A fitted model's guesses for real and hypothetical materials

crystal	space group	theory	volume-normalised absorption cross-section of a small spherical particle in water over 400–700 nm [μm²/μm³]
Sr-Ca-Au-Zn compound Sr3CaAu6Zn4	P1, No. 1	ML-DFT-r2SCAN	28.7
tantalum titanium lead carbide (TaTi4PbC5)	R-3m, No. 166	ML-DFT-r2SCAN	13.5
lanthanum copper germanide (La3Cu4Ge4)	Immm, No. 71	ML-DFT-r2SCAN	12.8
InSSeZr	R3m, No. 160	ML-DFT-r2SCAN	14.1
V-Co-Al compound VCo9Al2	P4/mmm, No. 123	ML-DFT-r2SCAN	11.8
Ba-Mg-Al compound Ba4MgAl2	R-3m, No. 166	ML-DFT-r2SCAN	23.5
MgV4Ir5	P4/mmm	ML-DFT-r2SCAN	8.84
Sr2V7ZnP3	I-4m2	ML-DFT-r2SCAN	15.4
C9Ca4N9Zr6	P4mm, No. 99	ML-DFT-r2SCAN	12.4
Lu-Al-Fe-Pd compound LuAl4Fe13Pd10	R3m, No. 160	ML-DFT-r2SCAN	17.1
Zn-In-Hf-Sn compound ZnIn2HfSn	Imm2, No. 44	ML-DFT-r2SCAN	10.4
Sr-Mg-Au-Ga compound SrMgAu2Ga2	P-3m1, No. 164	ML-DFT-r2SCAN	19.3
Ni-Co-Ga compound Ni9Co2Ga	P4/mmm, No. 123	ML-DFT-r2SCAN	14.2
Mg2Rh9	C2/m	ML-DFT-r2SCAN	8.93
Zr-Ni-In compound Zr2NiIn3	P6_3/mmc, No. 194	ML-DFT-r2SCAN	13.0
lutetium tantalum bismuth oxide (LuTa2BiO7)	P6_3/mmc, No. 194	ML-DFT-r2SCAN	10.7